Predictions of a model fitted to DFT for real and hypothetical materials (not first-principles results):

## non-crystalline HfBBaSiOx (Hf:B:Ba:Si = 51:28:11:10)
ML-r2SCAN with HSE06's shift results
remark: a learned potential made the glass; this method failed a lab check
predicted Tauc gap: 5.85 eV

## Bi6Ca8Sr [R-3, no. 148]
ML-r2SCAN+rVV10 results
remark: without LO-TO splitting
top optical phonon: 202 cm-1

## α-MoB-type MoB(110) covered by TiN(001)
ML-r2SCAN+rVV10 results
remark: this method failed a lab check
work of separation: 2.19 J/m²

## amorphous Co42B25P33
ML-DFT (r2SCAN) results
remark: a learned potential made the glass
density: 5.96 g/cm³